Machine-learning estimates, not calculations

surrogate r2SCAN+rVV10 run on TaP (001)/KBr (100) junction (remark: this method failed a lab check: work of separation) finished: work of separation = 0.67 J/m^2
surrogate r2SCAN+rVV10 run on P63/mmc TaS2(0001) on I41md NbP(001) finished: work of separation = 2.97 J/m^2